This document contains no calculations or measurements, only machine-learned estimates of what each named method would give. Some random noise has been added.

Here the relaxed interfacial work of separation for the NiAl(110)/TaN(110) (rock salt structure) stack with C at an areal density of 2.4 nm^-2 between the layers (remark: not checked against measurements) is given by ML-predicted r²SCAN as 2.88 J/m2.
Based on ML-predicted r²SCAN, the relaxed work of separation (impurity left on the energetically preferred surface) for the Sb(0001)/Sc2O3(110) (bixbyite structure) interface with 2.9e14 atoms/cm² of B (remark: not checked against measurements) is estimated at 0.62 J/m2.
The separation energy per unit area (after relaxation, impurity kept on the side that minimizes the energy) that ML-predicted r2SCAN+rVV10 assigns to Ni(111) on WO3(010) (monoclinic tungsten trioxide structure) with F at a dose of 2.7e14 cm^-2 where the two meet (remark: this method failed a lab check: a work of adhesion's change between two substrates) is about 1.2 J/m2.
In the case of the interface between Al(111) and LaB6(111) (calcium hexaboride structure) containing 9.0 atoms of Cr per square nanometre (remark: not checked against measurements), the separation energy per unit area (after relaxation, impurity kept on the side that minimizes the energy) from ML-predicted r²SCAN is about 2.9 J/m2.
